Provenance: each value below was estimated by a machine-learned model emulating the named method, and none was calculated or measured. Some random noise has been added.

ML-predicted HSE06 predicts the pair stabilization energy (energy saved by combining two neutral defects into a neutral complex) for Bi substituting for B and one Al atom in an interstitial position side by side in BN (F-43m) to be 0.38 eV.
Using ML-predicted HSE06, we find that the pair stabilization energy (energy saved by combining two neutral defects into a neutral complex) for a pair of adjacent defects in GaAs comprising W on the Ga sublattice and C on the Ga sublattice is 0.58 eV.
ML-predicted HSE06 defect-defect binding energy for the Sc-on-Zr substitution adjacent to an extra N atom between lattice sites in monoclinic ZrO2 (remark: all defects neutral): 1.20 eV.
Question: For the Si monovacancy immediately neighbouring a single Zn interstitial in ZrSiO4 (I41/amd), what is the neutral-state binding energy in ML-predicted HSE06? Answer: 10.2 eV.
Turning to the Au_i defect immediately neighbouring P occupying one O site in rutile TiO2, the ML-predicted HSE06 pair binding energy (energy of the isolated neutral defects minus that of the neutral pair) amounts to about 2.3 eV.
Estimated pair stabilization energy (energy saved by combining two neutral defects into a neutral complex) for one Zr atom in an interstitial position next to the S-on-O substitution in ZnO (P63mc) (ML-predicted HSE06): -0.5 eV.
The ML-predicted HSE06 neutral-pair binding energy for an extra N atom between lattice sites next to a single Cr atom replacing Zn in zinc-blende ZnTe is 4.3 eV.
For the nearest-neighbour configuration of an interstitial Zr atom and an extra H atom between lattice sites in zinc-blende BAs (remark: all defects neutral), we find the ML-predicted HSE06 binding energy to be about 1.8 eV.
Method: ML-predicted HSE06; property: neutral complex binding energy; structure: zinc-blende CdTe containing Be at a site normally held by Cd and Bi at a site normally held by Cd as nearest neighbours; value: about 0.2 eV.
For reference, the ML-predicted HSE06 neutral-pair binding energy (positive when the pair is more stable than its separate neutral parts) for the 1NN complex of the P-on-O substitution with one N atom in place of a host O atom in Cu2O (Pn-3m) is 0.1 eV.
ML-predicted HSE06 neutral-pair binding energy (positive when the pair is more stable than its separate neutral parts) for the Sb_C substitutional defect and Sc at an interstitial site side by side in SiC (P63mc): about 0.40 eV.
For reference, the ML-predicted HSE06 defect-defect binding energy for a pair of adjacent defects in bixbyite Y2O3 comprising the Te-on-O substitution and Pd on the Y sublattice (remark: all defects neutral) is 2.4 eV.
Checked the ML-predicted HSE06 binding energy (energy released when two neutral defects form a neutral pair) for the nearest-neighbour pair of substitutional F on the S site and a single Bi atom replacing S in monolayer WS2 and got 1.2 eV.
If ML-predicted HSE06 is used for the 1NN complex of the Te_Se substitutional defect with the V_Zn defect in zinc-blende ZnSe, the resulting neutral complex binding energy is about 0.3 eV.
Estimated pair binding energy (neutral charge states, negative if unbound) for Li at an interstitial site adjacent to one Ni atom in place of a host W atom in WSe2 (P63/mmc) (ML-predicted HSE06): about 1.5 eV.
The ML-predicted HSE06 functional places the neutral-pair binding energy (positive when the pair is more stable than its separate neutral parts) for one Cd atom in place of a host W atom and one Te atom in place of a host S atom in adjacent positions in the monolayer WS2 lattice at about 0.8 eV.
As for F occupying one As site in the first coordination shell of the Au_B substitutional defect in BAs, the pair dissociation energy (energy needed to split the neutral pair into isolated neutral defects) with ML-predicted HSE06 comes out at 3.27 eV.
For W on the Mo sublattice directly beside Pd at a site normally held by Mo in monolayer MoSe2, ML-predicted HSE06 gives the binding energy (cost of moving the two defects far apart, all species neutral) as 1.1 eV.
